Surrogate-model predictions

Q: What does ML-predicted r2SCAN+rVV10 give for the TaSi₂(101̄1)/Sr(001) interface (remark: this method has passed no lab check, and failed one on pairs that react)?
A: The work of separation is 1.9 J/m².

Q: What does ML-predicted r2SCAN+rVV10 give for the CuSbS₂(001)/MgI₂(0001) interface?
A: The work of separation is 0.2 J/m².

Q: What does ML-predicted r2SCAN+rVV10 give for the Pt(100)/Pd₃Te₂(010) interface?
A: The work of separation is 3.1 J/m².

Q: What does ML-predicted r2SCAN+rVV10 give for the ScPt(111)/NiAl(110) interface?
A: The work of separation is 3 J/m².

Task: estimate the ML-predicted r2SCAN+rVV10 result for I41/amd MoB(001) on P-3m1 MgO2H2(0001) (remark: this method failed a lab check: work of separation).
Answer: work of separation 0.4 J/m²

Task: estimate the ML-predicted r2SCAN+rVV10 result for Fm-3m PtIn2(111) on Fm-3m Co(111).
Answer: work of separation 2.1 J/m²

Q: What does ML-predicted r2SCAN+rVV10 give for the Y₄C₅(010)/Ho(0001) interface?
A: The work of separation is 2.9 J/m².

Q: What does ML-predicted r2SCAN+rVV10 give for the ZrPtGe(100)/Bi₂Al₄O₉(010) interface (remark: this method failed a lab check: work of separation)?
A: The work of separation is 2.6 J/m².

Task: estimate the ML-predicted r2SCAN+rVV10 result for the Rh₂P(100)/Ta₂AlC(0001) interface.
Answer: work of separation 6.3 J/m²

Task: estimate the ML-predicted r2SCAN+rVV10 result for P4/mmm FePd(001) on C2/m TaAs2(10-1).
Answer: work of separation 2.8 J/m²

Q: What does ML-predicted r2SCAN+rVV10 give for the PdCu₃(110)/ScAuSn(110) interface (remark: this method failed a lab check: work of separation)?
A: The work of separation is 3.1 J/m².

Task: estimate the ML-predicted r2SCAN+rVV10 result for the LaBi(100)/Zr₅Ge₃(101̄0) interface.
Answer: work of separation 2 J/m²